Estimates, from a fitted model

# ML-estimated fundamental gap [eV]; ML-estimated linear coefficient of thermal expansion [ppm/K]; ML-estimated volume per atom [Å^3]
TiCo0.13Ni0.87O3 = 2.39 9.5 10.12
K2AgBi(ICl2)2 = 2.36 25.5 32.9
CuAsSe6 = 1.42 16.3 26.0
Ag2InGaO4 = 2.25 6.8 13.43
Li0.1Ni0.9O = 3.82 12.4 9.08
Na2WS4 = 2.44 28.3 24.4
W0.2Mo0.8O3 = 2.71 14.9 13.46
Hf0.98Re0.02Cl4 = 3.19 24.1 27.3
Cu2SiHgSe4 = 1.26 8.9 22.3
Cd0.7Cu0.3H2O2 = 3.29 13.9 9.21
Rb0.7Tl0.3CoI3 = 2.18 29.0 37.6
MgCuSe2 (P-42c, #112) = 1.30 9.2 22.3
Sm6CuSn3O16 = 2.90 8.2 13.32
Al1.92Sn0.08O3 = 7.30 6.5 9.03
Hg0.95Zn0.05Cr2S4 = 1.37 7.6 19.02
RbBS4Cl4O12 = 6.65 30.7 18.19